# Machine-learning estimates for materials that may not exist (not simulated directly)

We ran ML-r2SCAN+U on the (11-1) surface of Ag2NiSnF8 (P2/m, No. 10) (from the bulk band edges) and found that its ionization potential (IP) is 6.75 eV. We ran ML-HSE06 on the (001) surface of La3PuO4Cl4 (Pmm2, No. 25) (from the bulk band edges) and found that its ionization potential (IP) is 6.20 eV. When the (20-1) surface of Ba3LaCuAs4 (Cm) (from the bulk band edges) is calculated with ML-HSE06, the ionization potential (IP) is 2.80 eV. We ran ML-HSE06 on the (110) surface of Rb2Pr2HgTeO4 (P-1, No. 2) (from the bulk band edges) (remark: 4f levels left out) and found that its ionization potential (IP) is 4.00 eV. We ran ML-r2SCAN on the (11-1) surface of Pb2ThHfS6 (P21/c) (from the bulk band edges) and found that its ionization potential (IP) is 5.82 eV. When the (110) surface of Ag(BF4)2 (C2/c, No. 15) (from the bulk band edges) is calculated with ML-r2SCAN+U, the ionization potential (IP) is 9.54 eV. We ran ML-HSE06 on the (100) surface of K2NiF4-type K2ZnF4 (from the bulk band edges) and found that its ionization potential (IP) is 7.22 eV. When the (111) surface of Y3SbS6 (Cmc21, No. 36) (from the bulk band edges) is calculated with ML-r2SCAN+rVV10, the ionization potential (IP) is 5.43 eV.